amorphous Al35Hf30Ti22Be13 oxide by ML-r2SCAN+rVV10 (remark: a learned potential made the glass) -> formation energy -3.37 eV/atom
a-Al-Zr-O-N (cation ratio Al:Zr = 64:36, N/(N+O) = 0.8) by ML-r2SCAN+rVV10 (remark: a learned potential made the glass) -> formation energy -1.82 eV/atom
amorphous boron scandium oxide (Sc/(B+Sc) = 0.33) by ML-r2SCAN+rVV10 (remark: a learned potential made the glass) -> formation energy -2.97 eV/atom
Zr–Mo–Hf metallic glass (69 at.% Zr, 18 at.% Mo and 13 at.% Hf) by ML-r²SCAN (remark: a learned potential made the glass) -> formation energy 0.14 eV/atom
a-ZnSiOx (Zn:Si = 92:8) by ML-r2SCAN+rVV10 (remark: a learned potential made the glass) -> formation energy -1.71 eV/atom
amorphous Li67P33 oxynitride with 24% N by ML-r2SCAN+rVV10 (remark: a learned potential made the glass) -> formation energy -2.17 eV/atom
a-Ge0.4Al0.28Zr0.22Si0.1Ox by ML-r2SCAN+rVV10 (remark: a learned potential made the glass) -> formation energy -2.63 eV/atom
amorphous Zn25Sn11Si8Te56 by ML-r2SCAN+rVV10 (remark: a learned potential made the glass) -> formation energy -0.22 eV/atom
amorphous Zr91S9 oxide by ML-r2SCAN+rVV10 (remark: a learned potential made the glass) -> formation energy -3.52 eV/atom
a-In–Se (21 at.% In and 79 at.% Se) by ML-r2SCAN+rVV10 (remark: a learned potential made the glass) -> formation energy -0.24 eV/atom
a-Sn–Te–S (8 at.% Sn, 77 at.% Te and 15 at.% S) by ML-r2SCAN+rVV10 (remark: a learned potential made the glass) -> formation energy 0.05 eV/atom
amorphous Si80Ge13Zn7 oxynitride with 31% N by ML-r2SCAN+rVV10 (remark: a learned potential made the glass) -> formation energy -2.09 eV/atom
a-Ag–Ge–Te (2 at.% Ag, 24 at.% Ge and 74 at.% Te) by ML-r2SCAN+rVV10 (remark: a learned potential made the glass) -> formation energy 0.09 eV/atom
amorphous Co88B8Cr4 by ML-r²SCAN (remark: a learned potential made the glass) -> formation energy 0.12 eV/atom
a-Zr-Si-O-N (cation ratio Zr:Si = 51:49, N/(N+O) = 0.5) by ML-r2SCAN+rVV10 (remark: a learned potential made the glass) -> formation energy -2.29 eV/atom
amorphous La64Ba24Zr12 oxynitride with 10% N by ML-r2SCAN+rVV10 (remark: a learned potential made the glass) -> formation energy -3.27 eV/atom